ML-r²SCAN+rVV10 gives monolayer WS2 on IrTe2 a unrelaxed work of separation of 0.30 J/m².

ML-r2SCAN predicts that neutral Va_Se in AlAsSeZn (space group R3m) (Se-rich) has a formation energy of 4.07 eV.

ML-r²SCAN with hybrid band edges gives amorphous Si0.7Ge0.3S2/GaN (remark: a learned potential made the glass; this method failed a lab check) an electron barrier of 1.88 eV.

ML-r²SCAN+U gives Zn and Ca on each other's sites in CaZn3Cd4O8 (calcium zinc cadmium oxide) (space group Pca21) (charge: 0) an energy to exchange two nearby atoms of -0.28 eV.

ML-r²SCAN+rVV10 gives glassy tantalum zinc titanium oxide (Zn/(Ta+Zn+Ti) = 0.27, Ti/(Ta+Zn+Ti) = 0.19) (remark: a learned potential made the glass) a density of 6.78 g/cm³.

ML-r²SCAN+rVV10 with HSE06 band edges predicts that the trigonal Ni2In3 (0001)/paraelectric BaAl2O4 (0001) interface (remark: this method failed a lab check) has an electron barrier of 1.85 eV.

ML-r²SCAN+rVV10 gives glassy As-S-Sb (41 at.% S and 9 at.% Sb, balance As) (remark: a learned potential made the glass) a formation energy of -0.02 eV/atom.

ML-r2SCAN predicts that glassy B0.434C0.566:H (47 at.% H, 2.213 g/cm3) (remark: a learned potential made the glass) has a static dielectric constant of 7.26.

ML-r²SCAN+rVV10 with HSE06 band edges gives the cubic FeNi3 (100)/tetragonal InGaAs2 (100) [zincblende (110)] interface (remark: this method failed a lab check) an electron barrier of -0.10 eV.

ML-PBEsol gives silver antimony selenide (space group P-1) a formation energy of -0.17 eV/atom.

ML-r2SCAN predicts that Hf2Al3Si4 (hafnium aluminum silicide) (space group P21/c) has a bulk modulus of 121 GPa.

ML-r2SCAN gives Ru2Zr intermetallic (space group Cmc21) a bulk modulus of 224 GPa.

ML-RPBE gives a (100) slab of Ru8AlBi2 intermetallic (space group C2/m) an adsorption energy of H by RPBE of -0.06 eV.

ML-r2SCAN predicts that HfTi4Mg5 intermetallic (space group P4/mmm) has a plasma frequency of 2.50 eV.

ML-r2SCAN gives LaMg3Pd (space group P21/m) a bulk modulus of 48.6 GPa.

ML-r²SCAN+rVV10 predicts that double-layer SiAs2 (remark: this method failed a lab check) has a work of separation of 0.291 J/m².

ML-r²SCAN with HSE06 band edges predicts that 3C-SiC (110) contacted by CaMg2 (remark: this method failed a lab check) has an electron barrier of 0.72 eV.

ML-r²SCAN with HSE06 band edges predicts that Cs_i in Cs2In4O7 (cesium indium oxide) (space group P-31m) (remark: further charges may be stable) has a transition level above valence band (+1/0) of 2.95 eV.

ML-r2SCAN predicts that TlZnAlF6 (thallium zinc aluminum fluoride) (space group Imma) has a mean electron effective mass of 1.29 m_e.

ML-r²SCAN+rVV10, without spin-orbit coupling, averaged at 300 K, over all directions predicts that GeNb2O16Ru2Ti3 (space group Cmcm) has a mean hole mass of 3.9 mₑ.

ML-r²SCAN+rVV10 with HSE06 band edges predicts that P6422 TaSi2(0001) on Fm-3m MgO(100), fit 2 (remark: this method failed a lab check) has an electron barrier of 2.75 eV.

ML-r2SCAN gives CoGe7HfLa3Y3 (space group R3m) a bulk modulus of 80 GPa.

ML-r²SCAN+rVV10 with HSE06 band edges predicts that S_Ge in AuGeS3Sc (space group Cmcm) (in the growth that favours it most) (remark: further charges may be stable) has a formation energy with Fermi level in mid gap of 1.61 eV.

ML-r²SCAN+rVV10 predicts that monolayer GaSe on TiN(110) has a unrelaxed work of separation of 1.57 J/m².